# Properties predicted by machine learning for possibly hypothetical materials

1. NaTaO3/CaSnO3 on PrScO3(001): an ML model of a dielectric-dependent hybrid + spin-orbit coupling (remark: this method failed a lab check) VBO (NaTaO3 − CaSnO3) 0.62 eV
2. amorphous Hf0.63La0.21Si0.16O1.895: ML-r2SCAN (remark: a learned potential made the glass) DC dielectric constant 17.4
3. NdOSe (Cmce), F on Nd's site, in the growth that favours it most: ML-r2SCAN with HSE06 band edges (remark: further charges may be stable) formation energy for EF in the middle of the band gap 1.45 eV
4. TiO2 (001) (anatase type) with a Pd (001) overlayer: ML-r2SCAN+rVV10 with HSE06 band edges electron injection barrier 0.64 eV
5. Cu6NbTe8V (P-42m), Fe-on-Nb substitution (Fe_Nb): ML-r2SCAN+rVV10 with HSE06 band edges (remark: further charges may be stable) (0/-) CTL above the VBM 0.62 eV
6. Ni3Zn2Zr(11-20) slab (P-3m1): ML-r2SCAN work function φ 4.28 eV
7. Zr2CrZn6 (Pbam): ML-r2SCAN shear modulus G 54 GPa
8. TaNiGa (Pmma): ML-r2SCAN heat of formation -0.36 eV atom⁻¹
9. Li2ZnS2 (P3m1), neutral S vacancy, S-rich: ML-r2SCAN defect formation enthalpy ΔHf 3.68 eV
10. Cr2GeTeWSe6 (R-3m): ML-HSE06 estimated bandgap 0.04 eV
11. amorphous AlMgOxNy (Al:Mg = 63:37, O:N = 66:34): ML-r2SCAN (remark: a learned potential made the glass) estimated energy gap including band tails 2.63 eV
12. AlAuTe2 (P6522): ML-r2SCAN and r2SCAN+rVV10 static relative permittivity 10.6
13. Sr2Ca3MgSi3 (P-3m1): ML-r2SCANh (remark: without LO-TO splitting) highest Γ-point phonon frequency 292 cm^-1
14. Bi3In5(211) slab (I4/mcm): ML-r2SCAN+rVV10 γ_surf 0.46 J/m^2
15. Be5O5H (Cm): ML-HSE06 with spin-orbit coupling estimated bandgap 7.54 eV
16. Ag6BaGe2 (P4/mmm): ML-PBEsol shear modulus G 29.2 GPa
17. β-AlGaO3/β-AlInxGa1−xO3 (x = 0.25) interface, strained to β-Al1.5In0.25Ga0.25O3 (−201): an ML model of a dielectric-dependent hybrid + spin-orbit coupling (remark: this method failed a lab check) CBO (β-AlIn0.25Ga0.75O3 − β-AlGaO3) -0.23 eV
18. BeHgTe2 (Cm), for T = 300 K: ML-r2SCAN+rVV10 monoisotopic lattice thermal conductivity 1.59 W/m-K
19. P-3m1 SnS2(0001) on Pna21 CdP2(100): ML-r2SCAN+rVV10 (remark: this method failed a lab check) interface separation energy 0.36 J/m^2
20. InxGa1−xP (x = 0.5)/AlxGa1−xAs (x = 0.5) interface, strained to GaAs (001): ML-HSE06 + spin-orbit coupling (remark: this method failed a lab check) VBO (In0.5Ga0.5P − Al0.5Ga0.5As) -0.19 eV
21. interface between a-Sm0.9Al0.1O1.09N0.27 and Si: ML-r2SCAN with hybrid band edges (remark: a learned potential made the glass; this method failed a lab check; 4f levels left out) conduction band offset (barrier for electrons) 1.23 eV
22. amorphous As17N15S10Se8Te50: ML-r2SCAN+D3 (remark: a learned potential made the glass) estimated electronic band gap ignoring tail states 1.10 eV
23. amorphous Co66Si25Ta9: ML-r2SCAN (remark: a learned potential made the glass) formation energy per atom (E_form) -0.15 eV atom⁻¹
24. CaZrxGe1−xO3 (x = 0.25)/AgNbO3 interface, strained to NaTaO3 (001): an ML model of a dielectric-dependent hybrid + spin-orbit coupling (remark: this method failed a lab check) CBO (AgNbO3 − CaZr0.25Ge0.75O3) -2.01 eV